Estimates, from a fitted model

# ML-estimated formation energy [eV/atom]; ML-estimated Debye temperature [kelvin]; ML-estimated polycrystalline Young's modulus [GPa]
CdN2, 0.29 290 74
SrP3, -0.73 301 67
Sn2SeO5, -1.51 317 89
Cd2TeO4, -1.30 243 58
iridium monophosphide (Pnma), -0.60 344 246
Na3Zn2, 0.00 197 15.6
In4GeSe7, -0.56 186 40.3
In4C3, 0.56 312 131
Cs2SnI0.2Cl5.8, -1.77 130 13.5
tantalum tetrabromide (C2/m), -1.04 127 24.2
ordered Cs0.5Na0.5CoO2, -1.51 323 77
K2RuCl6, -1.48 175 19.5
CsPtCl3, -1.29 123 16.2
Rb3CeBr6, -2.12 133 17.3
InAu, -0.25 155 62
K2Sb3SCl21, -0.93 154 13.2